## KNbO<sub>3</sub>/KTa<sub>0.5</sub>Nb<sub>0.5</sub>O<sub>3</sub> heterostructure, (001) orientation, at the in-plane lattice constant of NdGaO<sub>3</sub>
an ML model of a dielectric-dependent hybrid + spin-orbit coupling results
remark: this method failed a lab check
valence band offset ΔE<sub>v</sub> (positive if lower in KTa<sub>0.5</sub>Nb<sub>0.5</sub>O<sub>3</sub>): 0.1 eV

## β-(Al<sub>0.625</sub>Ga<sub>0.375</sub>)<sub>2</sub>O<sub>3</sub>/β-Al<sub>0.5</sub>In<sub>0.25</sub>Ga<sub>1.25</sub>O<sub>3</sub> heterostructure, (001) orientation, at the in-plane lattice constant of β-Ga<sub>2</sub>O<sub>3</sub>
an ML model of a dielectric-dependent hybrid + spin-orbit coupling results
remark: this method failed a lab check
valence band offset ΔE<sub>v</sub> (positive if lower in β-Al<sub>0.5</sub>In<sub>0.25</sub>Ga<sub>1.25</sub>O<sub>3</sub>): -0.2 eV

## Ba<sub>0.5</sub>Sr<sub>0.5</sub>Sn<sub>0.25</sub>Ge<sub>0.75</sub>O<sub>3</sub>/Ba<sub>0.5</sub>Ca<sub>0.5</sub>TiO<sub>3</sub> heterostructure, (001) orientation, at the in-plane lattice constant of La<sub>0.5</sub>Y<sub>0.5</sub>ScO<sub>3</sub>
an ML model of a dielectric-dependent hybrid + spin-orbit coupling results
remark: this method failed a lab check
valence band offset ΔE<sub>v</sub> (positive if lower in Ba<sub>0.5</sub>Ca<sub>0.5</sub>TiO<sub>3</sub>): -0.1 eV

## β-Al<sub>0.5</sub>In<sub>0.5</sub>GaO<sub>3</sub>/β-Al<sub>1.25</sub>In<sub>0.5</sub>Ga<sub>0.25</sub>O<sub>3</sub> heterostructure, (−201) orientation, at the in-plane lattice constant of β-AlScO<sub>3</sub>
an ML model of a dielectric-dependent hybrid + spin-orbit coupling results
remark: this method failed a lab check
valence band offset ΔE<sub>v</sub> (positive if lower in β-Al<sub>1.25</sub>In<sub>0.5</sub>Ga<sub>0.25</sub>O<sub>3</sub>): 0.3 eV

## β-(Al<sub>0.25</sub>Ga<sub>0.75</sub>)<sub>2</sub>O<sub>3</sub>/β-(Al<sub>0.625</sub>Ga<sub>0.375</sub>)<sub>2</sub>O<sub>3</sub> heterostructure, (−201) orientation, at the in-plane lattice constant of β-Al<sub>1.25</sub>In<sub>0.5</sub>Ga<sub>0.25</sub>O<sub>3</sub>
an ML model of a dielectric-dependent hybrid + spin-orbit coupling results
remark: this method failed a lab check
valence band offset ΔE<sub>v</sub> (positive if lower in β-Al<sub>1.25</sub>Ga<sub>0.75</sub>O<sub>3</sub>): 0.3 eV

## Ba<sub>0.5</sub>Pb<sub>0.5</sub>TiO<sub>3</sub>/YIn<sub>0.75</sub>Lu<sub>0.25</sub>O<sub>3</sub> heterostructure, (001) orientation, at the in-plane lattice constant of SrTiO<sub>3</sub>
an ML model of a dielectric-dependent hybrid + spin-orbit coupling results
remark: this method failed a lab check
valence band offset ΔE<sub>v</sub> (positive if lower in YIn<sub>0.75</sub>Lu<sub>0.25</sub>O<sub>3</sub>): 0.7 eV

## β-Al0.5In0.25Ga1.25O3/β-Al1.25In0.25Ga0.5O3 on β-Al0.25In0.25Ga1.5O3(−201)
an ML model of a dielectric-dependent hybrid + spin-orbit coupling results
remark: this method failed a lab check
valence band offset ΔE<sub>v</sub> (positive if lower in β-Al<sub>1.25</sub>In<sub>0.25</sub>Ga<sub>0.5</sub>O<sub>3</sub>): 0.3 eV

## β-AlGaO<sub>3</sub>/β-(In<sub>0.125</sub>Ga<sub>0.875</sub>)<sub>2</sub>O<sub>3</sub> heterostructure, (010) orientation, at the in-plane lattice constant of β-Al<sub>0.25</sub>Ga<sub>1.75</sub>O<sub>3</sub>
an ML model of a dielectric-dependent hybrid + spin-orbit coupling results
remark: this method failed a lab check
valence band offset ΔE<sub>v</sub> (positive if lower in β-In<sub>0.25</sub>Ga<sub>1.75</sub>O<sub>3</sub>): 0.0 eV

## β-Al0.75In0.5Ga0.75O3/β-AlIn0.25Ga0.75O3 on β-Al1.5In0.5O3(010)
an ML model of a dielectric-dependent hybrid + spin-orbit coupling results
remark: this method failed a lab check
valence band offset ΔE<sub>v</sub> (positive if lower in β-AlIn<sub>0.25</sub>Ga<sub>0.75</sub>O<sub>3</sub>): 0.1 eV

## KTa<sub>0.75</sub>Sb<sub>0.25</sub>O<sub>3</sub>/BaSn<sub>0.5</sub>Ge<sub>0.5</sub>O<sub>3</sub> heterostructure, (001) orientation, at the in-plane lattice constant of Ba<sub>0.5</sub>Ca<sub>0.5</sub>HfO<sub>3</sub>
an ML model of a dielectric-dependent hybrid + spin-orbit coupling results
remark: this method failed a lab check
valence band offset ΔE<sub>v</sub> (positive if lower in BaSn<sub>0.5</sub>Ge<sub>0.5</sub>O<sub>3</sub>): -0.2 eV

## LaScO<sub>3</sub>/CaSnO<sub>3</sub> heterostructure, (001) orientation, at the in-plane lattice constant of Sr<sub>0.5</sub>Pb<sub>0.5</sub>SnO<sub>3</sub>
an ML model of a dielectric-dependent hybrid + spin-orbit coupling results
remark: this method failed a lab check
valence band offset ΔE<sub>v</sub> (positive if lower in CaSnO<sub>3</sub>): 0.7 eV

## β-AlIn<sub>0.25</sub>Ga<sub>0.75</sub>O<sub>3</sub>/β-(In<sub>0.125</sub>Ga<sub>0.875</sub>)<sub>2</sub>O<sub>3</sub> heterostructure, (001) orientation, at the in-plane lattice constant of β-Al<sub>0.25</sub>Ga<sub>1.75</sub>O<sub>3</sub>
an ML model of a dielectric-dependent hybrid + spin-orbit coupling results
remark: this method failed a lab check
valence band offset ΔE<sub>v</sub> (positive if lower in β-In<sub>0.25</sub>Ga<sub>1.75</sub>O<sub>3</sub>): -0.2 eV

## Sr<sub>0.5</sub>Ca<sub>0.5</sub>SnO<sub>3</sub>/Ba<sub>0.5</sub>Pb<sub>0.5</sub>HfO<sub>3</sub> heterostructure, (001) orientation, at the in-plane lattice constant of PbZr<sub>0.75</sub>Sn<sub>0.25</sub>O<sub>3</sub>
an ML model of a dielectric-dependent hybrid + spin-orbit coupling results
remark: this method failed a lab check
valence band offset ΔE<sub>v</sub> (positive if lower in Ba<sub>0.5</sub>Pb<sub>0.5</sub>HfO<sub>3</sub>): -1.0 eV

## β-AlIn<sub>0.5</sub>Ga<sub>0.5</sub>O<sub>3</sub>/β-Al<sub>0.25</sub>In<sub>0.5</sub>Ga<sub>1.25</sub>O<sub>3</sub> heterostructure, (001) orientation, at the in-plane lattice constant of β-Al<sub>1.25</sub>In<sub>0.5</sub>Ga<sub>0.25</sub>O<sub>3</sub>
an ML model of a dielectric-dependent hybrid + spin-orbit coupling results
remark: this method failed a lab check
valence band offset ΔE<sub>v</sub> (positive if lower in β-Al<sub>0.25</sub>In<sub>0.5</sub>Ga<sub>1.25</sub>O<sub>3</sub>): -0.2 eV

## NaTa0.25Nb0.75O3/BaHf0.25Ge0.75O3 on AgTaO3(001)
an ML model of a dielectric-dependent hybrid + spin-orbit coupling results
remark: this method failed a lab check
valence band offset ΔE<sub>v</sub> (positive if lower in BaHf<sub>0.25</sub>Ge<sub>0.75</sub>O<sub>3</sub>): -0.1 eV

## KNb<sub>0.75</sub>Sb<sub>0.25</sub>O<sub>3</sub>/LaSc<sub>0.75</sub>Lu<sub>0.25</sub>O<sub>3</sub> heterostructure, (001) orientation, at the in-plane lattice constant of PrScO<sub>3</sub>
an ML model of a dielectric-dependent hybrid + spin-orbit coupling results
remark: this method failed a lab check
valence band offset ΔE<sub>v</sub> (positive if lower in LaSc<sub>0.75</sub>Lu<sub>0.25</sub>O<sub>3</sub>): -0.3 eV

## β-(In<sub>0.125</sub>Ga<sub>0.875</sub>)<sub>2</sub>O<sub>3</sub>/β-(Al<sub>0.75</sub>In<sub>0.25</sub>)<sub>2</sub>O<sub>3</sub> heterostructure, (−201) orientation, at the in-plane lattice constant of β-Al<sub>0.75</sub>Ga<sub>1.25</sub>O<sub>3</sub>
an ML model of a dielectric-dependent hybrid + spin-orbit coupling results
remark: this method failed a lab check
valence band offset ΔE<sub>v</sub> (positive if lower in β-Al<sub>1.5</sub>In<sub>0.5</sub>O<sub>3</sub>): 0.2 eV

## BaSn0.25Hf0.75O3/BiSc0.75Al0.25O3 heterojunction on PrScO3(001)
an ML model of a dielectric-dependent hybrid + spin-orbit coupling results
remark: this method failed a lab check
valence band offset ΔE<sub>v</sub> (positive if lower in BiAl<sub>0.25</sub>Sc<sub>0.75</sub>O<sub>3</sub>): -1.3 eV

## CaSnO<sub>3</sub>/SrTiO<sub>3</sub> heterostructure, (001) orientation, at the in-plane lattice constant of K<sub>0.5</sub>Na<sub>0.5</sub>Ta<sub>0.25</sub>Nb<sub>0.75</sub>O<sub>3</sub>
an ML model of a dielectric-dependent hybrid + spin-orbit coupling results
remark: this method failed a lab check
valence band offset ΔE<sub>v</sub> (positive if lower in SrTiO<sub>3</sub>): -1.1 eV

## β-(Al<sub>0.25</sub>Ga<sub>0.75</sub>)<sub>2</sub>O<sub>3</sub>/β-AlIn<sub>0.5</sub>Ga<sub>0.5</sub>O<sub>3</sub> heterostructure, (001) orientation, at the in-plane lattice constant of β-Ga<sub>2</sub>O<sub>3</sub>
an ML model of a dielectric-dependent hybrid + spin-orbit coupling results
remark: this method failed a lab check
valence band offset ΔE<sub>v</sub> (positive if lower in β-AlIn<sub>0.5</sub>Ga<sub>0.5</sub>O<sub>3</sub>): 0.0 eV

## BaZr<sub>0.25</sub>Hf<sub>0.75</sub>O<sub>3</sub>/SrZr<sub>0.75</sub>Hf<sub>0.25</sub>O<sub>3</sub> heterostructure, (001) orientation, at the in-plane lattice constant of LaInO<sub>3</sub>
an ML model of a dielectric-dependent hybrid + spin-orbit coupling results
remark: this method failed a lab check
valence band offset ΔE<sub>v</sub> (positive if lower in SrZr<sub>0.75</sub>Hf<sub>0.25</sub>O<sub>3</sub>): 0.1 eV

## β-AlGaO<sub>3</sub>/β-AlIn<sub>0.5</sub>Ga<sub>0.5</sub>O<sub>3</sub> heterostructure, (010) orientation, at the in-plane lattice constant of β-Al<sub>0.25</sub>In<sub>0.25</sub>Ga<sub>1.5</sub>O<sub>3</sub>
an ML model of a dielectric-dependent hybrid + spin-orbit coupling results
remark: this method failed a lab check
valence band offset ΔE<sub>v</sub> (positive if lower in β-AlIn<sub>0.5</sub>Ga<sub>0.5</sub>O<sub>3</sub>): 0.1 eV

## SrHfO<sub>3</sub>/Sr<sub>0.5</sub>Pb<sub>0.5</sub>HfO<sub>3</sub> heterostructure, (001) orientation, at the in-plane lattice constant of LaLuO<sub>3</sub>
an ML model of a dielectric-dependent hybrid + spin-orbit coupling results
remark: this method failed a lab check
valence band offset ΔE<sub>v</sub> (positive if lower in Sr<sub>0.5</sub>Pb<sub>0.5</sub>HfO<sub>3</sub>): -1.1 eV

## Ca0.5Pb0.5SnO3/YScO3 on K0.5Ag0.5TaO3(001)
an ML model of a dielectric-dependent hybrid + spin-orbit coupling results
remark: this method failed a lab check
valence band offset ΔE<sub>v</sub> (positive if lower in YScO<sub>3</sub>): 0.7 eV

## La<sub>0.5</sub>Bi<sub>0.5</sub>Al<sub>0.25</sub>Sc<sub>0.75</sub>O<sub>3</sub>/BaHf<sub>0.25</sub>Ge<sub>0.75</sub>O<sub>3</sub> heterostructure, (001) orientation, at the in-plane lattice constant of La<sub>0.5</sub>Y<sub>0.5</sub>Al<sub>0.25</sub>Sc<sub>0.75</sub>O<sub>3</sub>
an ML model of a dielectric-dependent hybrid + spin-orbit coupling results
remark: this method failed a lab check
valence band offset ΔE<sub>v</sub> (positive if lower in BaHf<sub>0.25</sub>Ge<sub>0.75</sub>O<sub>3</sub>): 1.2 eV

## β-Al<sub>1.25</sub>In<sub>0.5</sub>Ga<sub>0.25</sub>O<sub>3</sub>/β-(Al<sub>0.625</sub>Ga<sub>0.375</sub>)<sub>2</sub>O<sub>3</sub> heterostructure, (001) orientation, at the in-plane lattice constant of β-Ga<sub>2</sub>O<sub>3</sub>
an ML model of a dielectric-dependent hybrid + spin-orbit coupling results
remark: this method failed a lab check
valence band offset ΔE<sub>v</sub> (positive if lower in β-Al<sub>1.25</sub>Ga<sub>0.75</sub>O<sub>3</sub>): 0.1 eV

## Ba<sub>0.5</sub>Sr<sub>0.5</sub>HfO<sub>3</sub>/BiLuO<sub>3</sub> heterostructure, (001) orientation, at the in-plane lattice constant of PrScO<sub>3</sub>
an ML model of a dielectric-dependent hybrid + spin-orbit coupling results
remark: this method failed a lab check
valence band offset ΔE<sub>v</sub> (positive if lower in BiLuO<sub>3</sub>): -1.5 eV

## SrZr<sub>0.25</sub>Ti<sub>0.75</sub>O<sub>3</sub>/Ba<sub>0.5</sub>Pb<sub>0.5</sub>HfO<sub>3</sub> heterostructure, (001) orientation, at the in-plane lattice constant of K<sub>0.5</sub>Ag<sub>0.5</sub>TaO<sub>3</sub>
an ML model of a dielectric-dependent hybrid + spin-orbit coupling results
remark: this method failed a lab check
valence band offset ΔE<sub>v</sub> (positive if lower in Ba<sub>0.5</sub>Pb<sub>0.5</sub>HfO<sub>3</sub>): -0.5 eV

## β-(Al<sub>0.75</sub>Ga<sub>0.25</sub>)<sub>2</sub>O<sub>3</sub>/β-(Al<sub>0.625</sub>Ga<sub>0.375</sub>)<sub>2</sub>O<sub>3</sub> heterostructure, (001) orientation, at the in-plane lattice constant of β-Al<sub>0.5</sub>Ga<sub>1.5</sub>O<sub>3</sub>
an ML model of a dielectric-dependent hybrid + spin-orbit coupling results
remark: this method failed a lab check
valence band offset ΔE<sub>v</sub> (positive if lower in β-Al<sub>1.25</sub>Ga<sub>0.75</sub>O<sub>3</sub>): -0.1 eV

## Sr<sub>0.5</sub>Pb<sub>0.5</sub>ZrO<sub>3</sub>/SrZrO<sub>3</sub> heterostructure, (001) orientation, at the in-plane lattice constant of LaInO<sub>3</sub>
an ML model of a dielectric-dependent hybrid + spin-orbit coupling results
remark: this method failed a lab check
valence band offset ΔE<sub>v</sub> (positive if lower in SrZrO<sub>3</sub>): 1.2 eV

## LaAl<sub>0.75</sub>Y<sub>0.25</sub>O<sub>3</sub>/SrSnO<sub>3</sub> heterostructure, (001) orientation, at the in-plane lattice constant of Ca<sub>0.5</sub>Pb<sub>0.5</sub>Sn<sub>0.5</sub>Ti<sub>0.5</sub>O<sub>3</sub>
an ML model of a dielectric-dependent hybrid + spin-orbit coupling results
remark: this method failed a lab check
valence band offset ΔE<sub>v</sub> (positive if lower in SrSnO<sub>3</sub>): 0.8 eV

## Pb0.5Sr0.5TiO3/KNbO3 heterojunction on BiAl0.75Sc0.25O3(001)
an ML model of a dielectric-dependent hybrid + spin-orbit coupling results
remark: this method failed a lab check
valence band offset ΔE<sub>v</sub> (positive if lower in KNbO<sub>3</sub>): 1.3 eV